Machine-learning estimates for known or invented materials (not simulated directly).

| compound | space group | case | theory | remark | result |
|---|---|---|---|---|---|
| a-Sc$_{0.8}$Nb$_{0.2}$O$_{x}$ | - | - | ML-r2SCAN+rVV10 | a learned potential made the glass | formation energy -3.59 eV atom⁻¹ |
| a-Te$_{0.59}$Ge$_{0.24}$Si$_{0.17}$ | - | - | ML-r²SCAN | a learned potential made the glass | low-frequency dielectric constant 17.8 |
| GaS monolayer supported on Ti$_{2}$CCl$_{2}$ | - | - | ML-r2SCAN+rVV10 with HSE06 band edges | this method failed a lab check | n-type SBH 1.10 eV |
| triclinic Cd$_{2}$B$_{9}$N$_{9}$ | P$\bar{1}$, triclinic | (1$\bar{1}$0) surface plane | ML-r²SCAN | - | work function φ 3.87 eV |